Machine-learning estimates, not calculations

With ML-estimated r2SCAN+rVV10, we obtain for Pm-3m CoAl(100) on Pnma ZrPtGe(101) an ideal work of separation (W_sep) of 4.83 J/m².
With ML-estimated r2SCAN+rVV10, we obtain for a film of LaSn3(110) (Pm-3m) on LaCuO3(10-14) (R-3c) an ideal work of separation (W_sep) of 2.89 J/m².
Calculations on a film of MgPd(100) (Pm-3m) on MgSb2O6(100) (P42/mnm) with ML-estimated r2SCAN+rVV10 (remark: this method failed a lab check: work of separation) yield an ideal work of separation (W_sep) of 2.6 J/m².
Calculations on a film of ErMg(110) (Pm-3m) on ZrSi2(010) (Cmcm) with ML-estimated r2SCAN+rVV10 yield an ideal work of separation (W_sep) of 3.17 J/m².
Calculations on a film of ZnSe(100) (F-43m) on ZnAl2O4(100) (Fd-3m) with ML-estimated r2SCAN+rVV10 yield an ideal work of separation (W_sep) of 1.91 J/m².
With ML-estimated r2SCAN+rVV10, we obtain for a film of GaF3(10-14) (R-3c) on KTaO3(110) (Pm-3m) an ideal work of separation (W_sep) of 1.5 J/m².
Calculations on BaO-terminated cubic perovskite-type BaSnO3(001) with an Al(111) overlayer with ML-estimated r2SCAN+rVV10 (remark: this method failed a lab check: a work of adhesion's change between two substrates) yield a separation work of 1.07 J/m².
With ML-estimated r2SCAN+rVV10, we obtain for a film of Fe4N(100) (Pm-3m) on MgTe(10-10) (P63mc) (remark: this method failed a lab check: work of separation) an ideal work of separation (W_sep) of 1.28 J/m².
With ML-estimated r2SCAN+rVV10, we obtain for a film of TaNi3(010) (Pmmn) on AuSn(10-11) (P63/mmc) an ideal work of separation (W_sep) of 3.61 J/m².
Calculations on Pnnm CrB4(100) on P63/mmc Ti3Al(20-21) with ML-estimated r2SCAN+rVV10 yield an ideal work of separation (W_sep) of 6.74 J/m².
Calculations on Co-terminated FeSi-type CoSi(111) with a Be(0001) overlayer with ML-estimated r2SCAN+rVV10 (remark: this method has passed no lab check, and failed one on pairs that react) yield a separation work of 2.92 J/m².
With ML-estimated r2SCAN+rVV10, we obtain for a film of Ag3Sn(001) (Pmmn) on Mg2SiO4(100) (Pnma) (remark: this method failed a lab check: work of separation) an ideal work of separation (W_sep) of 0.87 J/m².
Calculations on a film of ZrNi3(10-11) (P63/mmc) on Co2Si(100) (Pnma) with ML-estimated r2SCAN+rVV10 yield an ideal work of separation (W_sep) of 4.76 J/m².
With ML-estimated r2SCAN+rVV10, we obtain for C(110) (diamond type) with a La(001) overlayer (remark: this method failed its lab check) a separation work of 3.76 J/m².
With ML-estimated r2SCAN+rVV10, we obtain for a film of MgF2(110) (P42/mnm) on MgB7(011) (Imma) an ideal work of separation (W_sep) of 1.17 J/m².
Calculations on a film of ScPt(110) (Pm-3m) on ZnAl2S4(110) (Fd-3m) with ML-estimated r2SCAN+rVV10 (remark: this method failed a lab check: work of separation) yield an ideal work of separation (W_sep) of 1.26 J/m².
Calculations on a film of Mo3Si(100) (Pm-3n) on W5Si3(100) (I4/mcm) with ML-estimated r2SCAN+rVV10 yield an ideal work of separation (W_sep) of 4.05 J/m².
Calculations on a film of MnPt(101) (P4/mmm) on CuAl2(110) (I4/mcm) with ML-estimated r2SCAN+rVV10 yield an ideal work of separation (W_sep) of 3.36 J/m².
Calculations on a film of CaAgP(10-10) (P-62m) on ZrO2(111) (Fm-3m) with ML-estimated r2SCAN+rVV10 yield an ideal work of separation (W_sep) of 1.07 J/m².
With ML-estimated r2SCAN+rVV10, we obtain for a film of TiAl(001) (P4/mmm) on IrGe4(10-11) (P3121) an ideal work of separation (W_sep) of 3.85 J/m².
With ML-estimated r2SCAN+rVV10, we obtain for P63/mmc Cd(10-10) on I4/mcm Hf2Ge(112) an ideal work of separation (W_sep) of 2.42 J/m².
With ML-estimated r2SCAN+rVV10, we obtain for a film of AgI(110) (F-43m) on RbO(011) (Immm) an ideal work of separation (W_sep) of 0.32 J/m².
With ML-estimated r2SCAN+rVV10, we obtain for a film of PbTiO3(100) (P4mm) on RuS2(100) (Pa-3) an ideal work of separation (W_sep) of 1.06 J/m².
Calculations on P212121 BaSiO3(001) on C2/m Ga2O3(100) with ML-estimated r2SCAN+rVV10 yield an ideal work of separation (W_sep) of 1.1 J/m².